ML estimates.

KMnF3 (Pm-3m) / ML-r²SCAN+U / distance to the next conduction band of its spin: 1.47 eV
monoclinic Co₂Pd₃O₈ (C2/m) / ML-r²SCAN+U / distance to the next conduction band of its spin: 0.10 eV
monoclinic Na₈Fe₂O₇ (P2₁/c) / ML-r²SCAN+U+rVV10 / distance to the next conduction band of its spin: 0.46 eV
Tl3CeY2S6 (C2/m) / ML-r²SCAN+rVV10 / distance to the next conduction band of its spin: 0.03 eV